| Compound | Space group | System | Method | Remark | Result |
|---|---|---|---|---|---|
| YSb(100) (Fm-3m) on top of Si(100) (Fd-3m) | - | - | ML-r²SCAN+rVV10 | this method failed a lab check | separation work 1.30 J m⁻² |
| non-crystalline Sc0.73Y0.27Ox | - | - | ML-r²SCAN with HSE06's shift | a learned potential made the glass; this method failed a lab check | predicted Eg (Tauc) 5.38 eV |
| non-crystalline Zn0.91Al0.09O1.04 | - | - | ML-r²SCAN+rVV10 | a learned potential made the glass | Young's modulus E 89 GPa |
| SiN2O5 | P2_1/c | - | ML-r²SCAN and r²SCAN+rVV10 | - | total (electronic + ionic) dielectric constant 4.00 |
| WMgSr2O6 | P1 | strontium-site vacancy (V_Sr), in the growth limit that most favours this defect | ML-r²SCAN with HSE06 band edges | further charges may be stable | defect formation enthalpy with the Fermi energy at midgap 1.49 eV |
| Zn3Y2 | P-1 | - | ML-r²SCAN | - | heat of formation -0.38 eV atom⁻¹ |
| BP(110) (F-43m)/RbI(100) (Fm-3m) heterointerface | - | - | ML-r²SCAN+rVV10 with HSE06 band edges | - | band offset VBM(film) − VBM(substrate) 0.58 eV |
| Al4CuCa3 | Pmmn | - | ML-r²SCAN | - | compression modulus 45.2 GPa |